Estimates, from a fitted model

ML-estimated volume per atom [Å³]:
Sr2YO4: 15.96
C$_4$HgN$_6$: 15.89
HfH6NOF5: 9.15
Co$_6$InTi: 12.50
CsGd$_7$S$_{11}$: 24.4
CaMgNa$_2$S$_8$V$_2$: 22.9
BaFS$_2$Sb: 25.0
As$_2$Co$_8$O$_{16}$W: 10.98
Cr$_2$Si$_2$Sm (space group #139): 16.92
MnS$_2$Sb$_6$ (space group #189): 25.9
O$_{15}$PtSr$_2$Y$_6$Zr: 13.50
NiPS$_{2.5}$Te$_{0.5}$: 19.94
As$_{10}$CaGe$_7$: 23.3
Ca0.9Lu0.1FeSiO4: 11.89
CeRuO4: 12.28
PdPrRbS$_3$: 25.5